Estimates for ideal, clean interfaces

Q: What does ML-estimated r2SCAN+rVV10 give for Pmna PdP2O6(010) on Fm-3m SrCl2(110)?
A: The work of separation is 0.3 J/m^2.

Task: estimate the ML-estimated r2SCAN+rVV10 result for BaAg5(10-10) on a vanadium nitride (100) substrate.
Answer: work of separation 1.2 J/m^2

Task: estimate the ML-estimated r2SCAN+rVV10 result for nickel monosilicide (111) on a gold(100) substrate.
Answer: work of separation 2.7 J/m^2

Q: What does ML-estimated r2SCAN+rVV10 give for Fm-3m Ir(110) on P-4m2 AlInP2(112) [zincblende (110)] (remark: this method failed a lab check: work of separation)?
A: The work of separation is 3.3 J/m^2.